Properties predicted by machine learning for known or invented materials.

PbAs2Te4(31-1) surface (No. 12) by an ML model of the study of adsorption in HSE06+D4 (starting from r2SCAN+rVV10's structures) -> adsorption energy of S by HSE06+D4 0.44 eV
SmNb6SiN4(0001) surface (No. 162) by an ML model of the study of adsorption in HSE06+D4 (starting from r2SCAN's structures) -> adsorption energy of H2O by HSE06+D4 -1.23 eV
Ba2Ir3PtSb4(001) surface (No. 115) by an ML model of the study of adsorption in HSE06+D4 (starting from r2SCAN's structures) -> adsorption energy of N by HSE06+D4 0.75 eV
NiSeO4 (P21/c), (11-1) surface by ML-r²SCAN -> adsorption energy of S by r2SCAN 0.95 eV
Mg5InAg2Pd6Br (R3m), (11-20) surface by ML-RPBE -> adsorption energy of CO by RPBE -0.88 eV
InRe3N6(10-10) surface (No. 193) by an ML model of the study of adsorption in HSE06 (starting from r2SCAN+rVV10's structures) -> adsorption energy of CO by HSE06 -1.98 eV
TaPt2B(10-10) surface (No. 164) by ML-RPBE -> adsorption energy of CO by RPBE -1.37 eV
LiCu2Ge(100) surface (No. 14) by ML-RPBE -> adsorption energy of CH3 by RPBE 0.93 eV
Mg3Cu8In(11-20) surface (No. 156) by an ML model of the study of adsorption in HSE06 (starting from r2SCAN's structures) -> adsorption energy of COOH by HSE06 -1.37 eV
Y7Co2Bi2 (Imm2), (013) surface by ML-RPBE -> adsorption energy of H by RPBE -1.00 eV
BaPtAl (P4/nmm), (113) surface by ML-r²SCAN -> adsorption energy of CO by r2SCAN -1.35 eV
YAu2Al5(010) surface (No. 71) by an ML model of the study of adsorption in HSE06+D4 (starting from r2SCAN's structures) -> adsorption energy of O by HSE06+D4 -2.14 eV
TiGe(21-30) surface (No. 194) by an ML model of the study of adsorption in HSE06 (starting from r2SCAN's structures) -> adsorption energy of CO by HSE06 -1.30 eV
La5ScGa7Ge3(31-1) surface (No. 5) by an ML model of the study of adsorption in HSE06+D4 (starting from r2SCAN's structures) -> adsorption energy of N by HSE06+D4 -1.42 eV
Mo3Ni (Cmcm), (010) surface by an ML model of the study of adsorption in HSE06 (starting from r2SCAN's structures) -> adsorption energy of S by HSE06 -2.90 eV
Nb10C7 (C2/m), (151) surface by an ML model of the study of adsorption in HSE06+D4 (starting from r2SCAN's structures) -> adsorption energy of H by HSE06+D4 -1.33 eV
Li2NiBi(210) surface (No. 216) by ML-RPBE -> adsorption energy of OH by RPBE -1.12 eV
TiTaC2(10-14) surface (No. 166) by ML-RPBE -> adsorption energy of H by RPBE 0.18 eV
Ti3Ni4Pd2(10-13) surface (No. 164) by an ML model of the study of adsorption in HSE06+D4 (starting from r2SCAN's structures) -> adsorption energy of N by HSE06+D4 -1.94 eV
CaRh3Cu2(0001) surface (No. 191) by ML-RPBE -> adsorption energy of H by RPBE -0.62 eV
PtB(001) surface (No. 16) by ML-RPBE -> adsorption energy of C by RPBE 2.95 eV
Pb4SnO6(010) surface (No. 9) by an ML model of the study of adsorption in HSE06+D4 (starting from r2SCAN's structures) -> adsorption energy of OH by HSE06+D4 1.28 eV
Sc2GaGe(001) surface (No. 38) by ML-r²SCAN -> adsorption energy of CO by r2SCAN -1.49 eV
Ga4InSb3(111) surface (No. 215) by ML-RPBE -> adsorption energy of H by RPBE 0.19 eV
PdZn6(10-17) surface (No. 166) by ML-RPBE -> adsorption energy of H by RPBE 0.18 eV
LaAuGa6(112) surface (No. 123) by ML-RPBE -> adsorption energy of H by RPBE 0.01 eV
La4InTe3 (Pm-3m), (100) surface by ML-RPBE -> adsorption energy of CO by RPBE -0.72 eV
CaMgAg5(103) surface (No. 119) by ML-r²SCAN -> adsorption energy of S by r2SCAN -2.00 eV
Ca2LaPd2(001) surface (No. 11) by ML-RPBE -> adsorption energy of CO by RPBE -0.91 eV
RuWN2(20-21) surface (No. 194) by an ML model of the study of adsorption in HSE06 (starting from r2SCAN's structures) -> adsorption energy of F by HSE06 -1.30 eV
ZrUNb3B16(001) surface (No. 141) by ML-r²SCAN -> adsorption energy of O by r2SCAN -1.13 eV
La3B6Ge2N (C2/m), (010) surface by an ML model of the study of adsorption in HSE06+D4 (starting from r2SCAN's structures) -> adsorption energy of CO by HSE06+D4 -1.87 eV